Li₃AuS₂ (space group Ibam, no. 72) by ML-r2SCAN+rVV10 and r2SCAN → highest polar LO phonon frequency 440 1/cm
YTiCo (space group P4/nmm, no. 129) by ML-DFT-r2SCAN → ωp,min 3.33 eV
ZnFe2F6 (space group P42/mnm), at 300 K by ML-r2SCAN+U → % of heat-carrying phonon scattering from 4ph processes 11.0
Cu₃Cr₂O₉ (space group Pnma, no. 62) by ML-r2SCAN+U → largest on-site spin moment (sphere-integrated) 0.70 μB